Surrogate-model predictions

According to estimated HSE06, Lu on Hf's site next to interstitial O in polar orthorhombic HfO2 (remark: shallow levels aren't counted) has a (+1/-1) level measured from the valence band maximum of 1.16 eV.